# Properties predicted by machine learning

Within an ML model of a learned potential, amorphous Si79La21 oxynitride with 9% N is found to have a mass per unit volume of 3.2 g/cm³.
Within ML-DFT-r2SCAN, In and Ti on each other's sites in TiRhIrIn (I-4m2) (charge: 0) is found to have a formation energy of a pair of neighbouring anti-site defects of 1.1 eV.
Tm2Zn2O5 (Pna21) was studied in ML-r2SCAN+U (remark: 4f levels left out), where its estimated VBM–CBM gap equals 2.8 eV.
Within ML-r2SCAN+rVV10, without spin-orbit coupling, averaged at 300 K, over all directions, SrSm2Sc2O7 (P21) is found to have a ⟨m_h*⟩ of 3 m0.
FeRuGe3 (P-4c2) was studied in ML-DFT-r2SCAN, where its K_0 equals 149 GPa.
Within ML-r2SCAN and r2SCAN+rVV10, HgS (P3₂21, no. 154) is found to have a static k value of 17.
Within ML-r2SCAN+rVV10 with HSE06 band edges, a SmRh(111)/Y₂SiO₅(201̄) stack (remark: this method failed a lab check; 4f levels left out) is found to have an electron barrier height of 2.0 eV.
Within ML-r2SCAN+U, Ca₃Cu₃Pt₂O₈ (P4/mbm, no. 127) is found to have a conduction-band effective mass of 3 m0.
Within ML-DFT-r2SCAN, Ba₂NF (Fd3̄m, no. 227) is found to have an ion-clamped dielectric constant of 4.9.
Within ML-DFT-HSE06, Ba₃Si₆O₉N₄ (P3, no. 143) is found to have an ion-clamped dielectric constant of 3.0.
Ba₂Sr₃Tl₆ (P6̄m2, no. 187) was studied in ML-DFT-r2SCAN, where its modulus of rigidity equals 13 GPa.
Within ML-r2SCAN+rVV10 with HSE06 band edges, a Ni₃P(110)/Ca₃PN(110) stack (remark: this method failed a lab check) is found to have an electron barrier height of 1.5 eV.
Within ML-r2SCAN+rVV10, (NH₄)₂S₂O₅ (P2₁, no. 4) is found to have a conduction-band effective mass of 0.7 m0.
Within ML-B3LYP, Sr₂NbWO₆ (Fm3̄m, no. 225) (remark: without LO-TO splitting) is found to have a top zone-centre optical mode of 805 cm-1.
Within ML-r2SCAN+rVV10, Mg₃₉.₅Hf₇O₅₃.₅ glass (remark: a learned potential made the glass) is found to have a Young's modulus of 132 GPa.
Within ML-DFT-r2SCAN, Ni₃Pd₃C₂ (I4̄3m, no. 217) is found to have an electrical resistivity at 300 K of 39 μΩ cm.
Within ML-DFT-r2SCAN, a dilute solid solution of palladium in V (P6₃/mmc, no. 194) is found to have a solution energy E_sol (elemental solute reference) of -0.7 eV.
an Y(0001)/Al-terminated γ-LiAlO2-structured LiAlO₂(101) stack was studied in ML-r2SCAN+rVV10 (remark: this method failed a lab check), where its interfacial cleavage energy equals 2.4 J/m^2.
the crystalline MoZrN₂/a-HfO₂ interface was studied in ML-DFT-r2SCAN (remark: a learned potential made the glass), where its unrelaxed work of adhesion equals 2.5 J/m^2.
Within ML-r2SCAN+rVV10, the MgO(100)/BaSiO₃(001) interface (remark: this method failed a lab check) is found to have a work of separation (WoS) of 0.6 J/m^2.
Within ML-DFT-r2SCAN, Ag₆Cu₃F₁₄ (P3, no. 143) is found to have a Drude plasma energy ħΩ_p of 0.5 eV.
Within an ML model of a dielectric-dependent hybrid with spin–orbit coupling, β-Al1.25In0.25Ga0.5O3/β-Al1.25Ga0.75O3 on β-Al1.25Ga0.75O3(−201) (remark: this method failed a lab check) is found to have a conduction-band edge of the second layer above that of the first layer of 0.4 eV.
Within ML-DFT-r2SCAN, non-crystalline cobalt-tantalum-tungsten (83 at.% Co, 11 at.% Ta and 6 at.% W) (remark: a learned potential made the glass) is found to have a ΔE_form of 0.1 eV atom⁻¹.
Within ML-r2SCAN+rVV10, C₄H₈Br₂CuN₂O₄ (C2/c, no. 15) is found to have an estimated VBM–CBM gap of 1.4 eV.